ML-r2SCAN predicts that Au7BiAs2 (space group I4/mmm) has an imaginary part of the interband dielectric function at 1.25 eV of 34.0.

ML-r2SCAN + SOC gives K4Na3LiSi2S8 (space group No. 2) a conduction-band spin splitting of 0.0 meV.

ML-r2SCAN+rVV10 gives SnP2O6F2 (space group No. 164) a zero-point vibrational energy (ZPVE) of 93 meV per atom.

ML-r2SCAN gives V3Sb2Se5 (space group No. 217) a max. longitudinal piezo coefficient e of 0.06 C m⁻².

ML-r2SCAN+rVV10 with HSE06 band edges predicts that monoclinic Ba2Bi2O5(011) grown on cubic SiGe(110) has a conduction band offset E_c(film) − E_c(substrate) of -0.07 eV.

ML-r2SCAN predicts that CrCa2Co (space group No. 225) has a Poisson's ratio σ of 0.268.

ML-r2SCAN predicts that Hf2TiPt (space group No. 123) has a lowest plasmon energy of 14.5 eV.

ML-r2SCAN+U predicts that Ba3ZnFeO6 (space group No. 15) has a magnetization M of 0.028 μB per atom.

ML-r2SCAN predicts that MgAl2In8 (space group No. 12) has a N(E_F) of 0.405 per eV per atom.

ML-r2SCAN+rVV10 predicts that Fm-3m YP(100) on Pm-3m ScF3(110) has a shortest nearest-neighbour distance across the interface of 2.24 Å.

ML-r2SCAN+rVV10 predicts that CuBi2SnSe4 (space group No. 10) has a lowest plasmon energy of 16.0 eV.

ML-r2SCAN+rVV10 predicts that C5H6ClO7V3 (space group No. 4) has an elastic stiffness C44 of 11.1 GPa.

ML-r2SCAN+rVV10 gives K2ZnCl4 (space group No. 4) an energy offset between the first and second valence bands of 0.001 eV.

ML-r2SCAN predicts that LaTiSi (space group No. 129) has a universal anisotropy of 0.95.

ML-r2SCAN+rVV10 shifted to the HSE06 gap gives C6H15FN4O2 (space group No. 1) a direct absorption onset at α = 10 μm⁻¹ of 7.19 eV.

ML-r2SCAN+rVV10 shifted to the HSE06 gap predicts that BTe (space group R-3m) has a predicted blueshift of the absorption onset from the bandgap of 1.348 eV.

ML-r2SCAN shifted to the HSE06 gap predicts that Cs2NpW3O12 (space group No. 166) has a predicted blueshift of the absorption onset from the bandgap of 0.310 eV.

ML-r2SCAN gives Zn3Ni6Ag3SnPt19 (space group No. 123) an imaginary part of the interband dielectric function at 0.75 eV of 74.

ML-r2SCAN predicts that La3Mg2Si3PAu2 (space group P4/n) has an atomization energy per atom of 4.46 eV atom⁻¹.

ML-r2SCAN gives TlNiAlBr6 (space group No. 2) a saturation magnetization of 0.012 T.

ML-r2SCAN gives ScTaO4 (space group No. 13) a density-of-states mass m_d* for holes of 5.0 m₀.

ML-r2SCAN gives LaTa3RuWC2 (space group Imm2) an elastic stiffness C11 of 372 GPa.

ML-r2SCAN gives Zr9NbAu3Se21 (space group No. 139) a R at the reflectance dip of 30.1 %.

ML-r2SCAN predicts that Ca2ScGaS5 (space group No. 36) (evaluated at temperature T = 300 K) has an isochoric heat capacity per unit volume of 1.76 MJ/(m³ K).